Estimated by a model fitted to DFT

Within estimated r²SCAN+rVV10, the ZnAl<sub>2</sub>O<sub>4</sub> (110) (Fd-3m)/LaLuO<sub>3</sub> (001) (Pnma) interface is found to have a work of separation per unit area of 2.59 J m⁻².
the YSi<sub>2</sub> (10-11) (P6/mmm)/Pt<sub>3</sub>Te<sub>4</sub> (0001) (R-3m) interface was studied in estimated r²SCAN+rVV10, where its work of separation per unit area equals 0.7 J m⁻².
Within estimated r²SCAN+rVV10, the BN (0001) (P6<sub>3</sub>/mmc)/Nd<sub>2</sub>O<sub>3</sub> (0001) (P-3m1) interface is found to have a work of separation per unit area of 0.27 J m⁻².
Within estimated r²SCAN+rVV10, the Ni<sub>2</sub>In<sub>3</sub> (01-11) (P-3m1)/Cu<sub>2</sub>CdGeTe<sub>4</sub> (001) (I-42m) interface (remark: this method failed a lab check: work of separation) is found to have a work of separation per unit area of 1.02 J m⁻².